Learned estimates of DFT results:

With ML-r²SCAN, we obtain for KAgSn3 (space group I4mm) an elastic stiffness constant C44 of 16.3 GPa.